Neural-network predictions for real and hypothetical materials (not simulated directly)

According to ML-r2SCAN+U, Mg1 O6 V2 (P4_2/mnm) has a hole mass of 1.83 m_e.

According to ML-HSE06 with spin–orbit coupling, the junction between AlxGa1−xAs (x = 0.875) and Hg0.5Zn0.5S0.875Se0.125, strained to GaAs (110) (remark: this method failed a lab check) has a hole barrier from the first layer into the second of 0.56 eV.